Approximate values from a learned model for materials that may not exist (not calculations):

Nb3Ga2N (space group No. 213), V(N)^{×}, μ_N at the N-rich limit by ML-r²SCAN → defect formation enthalpy ΔHf 2.86 eV
MgMnInO4 (space group No. 91), V(O)^{×}, μ_O at the O-rich limit by ML-r²SCAN → defect formation enthalpy ΔHf 4.14 eV
Sr3MgCr3SO16 (space group No. 14), V(S)^{×}, μ_S at the S-rich limit by ML-r²SCAN → defect formation enthalpy ΔHf 9.24 eV
Ba6GaRh(BO3)6 (space group No. 148), V(O)^{×}, μ_O at the O-rich limit by ML-r²SCAN → defect formation enthalpy ΔHf 5.12 eV
Zn4Ni5Al10 (space group No. 166), V(Zn)^{×}, μ_Zn at the Zn-rich limit by ML-r²SCAN → defect formation enthalpy ΔHf 0.13 eV
Cs6Ce2PuNp3Se12 (space group No. 220), V(Np)^{×}, μ_Np at the Np-rich limit by ML-r²SCAN → defect formation enthalpy ΔHf 2.82 eV
lanthanum tungsten nitride (space group No. 33), V(N)^{×}, μ_N at the N-rich limit by ML-r²SCAN → defect formation enthalpy ΔHf 1.88 eV
CaO2C2 (space group P4/mbm), neutral O vacancy, O-rich by ML-r²SCAN → defect formation enthalpy ΔHf 4.74 eV
KCu2V3 (space group No. 12), Vac(K)^{×}, μ_K at the K-rich limit by ML-r²SCAN → defect formation enthalpy ΔHf 0.98 eV
GeSi3O8 (space group P3221), neutral O vacancy, O-rich by ML-r²SCAN → defect formation enthalpy ΔHf 3.99 eV
titanium diphosphide (space group No. 180), V(Ti)^{×}, μ_Ti at the Ti-rich limit by ML-r²SCAN → defect formation enthalpy ΔHf 4.30 eV
calcium iron arsenide (space group No. 139), V(Fe)^{×}, μ_Fe at the Fe-rich limit by ML-r²SCAN → defect formation enthalpy ΔHf 0.39 eV
InNb4Te4Se4 (space group No. 216), V(Nb)^{×}, μ_Nb at the Nb-rich limit by ML-r²SCAN → defect formation enthalpy ΔHf 2.50 eV
YBi3Fe4O12 (space group Pm), neutral O vacancy, O-rich by ML-r2SCAN+U → defect formation enthalpy ΔHf 3.80 eV
Al2SbAs (space group I-42d), neutral Sb vacancy, Sb-rich by ML-r2SCAN+rVV10 → defect formation enthalpy ΔHf 4.18 eV
ZrCo3La (space group No. 221), V(Co)^{×}, μ_Co at the Co-rich limit by ML-r²SCAN → defect formation enthalpy ΔHf 0.40 eV